Machine-learning estimates, not calculations

formula	space group	system	theory	remark	result
monoclinic ZrO$_{2}$	-	Lu at the Zr position neighboring Al at the Zr position	ML-HSE06	shallow levels aren't counted	(2−/0) thermodynamic transition level above the valence band edge 1.42 eV
monoclinic InGaZnO$_{4}$ (indium gallium zinc oxide)	P2/m	As at the O position neighboring Al at the Zn position, an ordered alloy	ML-HSE06	-	E$_{b}$ for ($\mathrm{Al_{Zn}}$–$\mathrm{As_{O}}$)$^{1+}$ from $\mathrm{Al_{Zn}}^{1+}$ + $\mathrm{As_{O}}^{0}$ (energy cost of separating the pair) 0.06 eV